* Ga2Ni9V (P4/mmm): ML-DFT-r2SCAN real part ε_1 of the complex permittivity for 633 nm light -15.7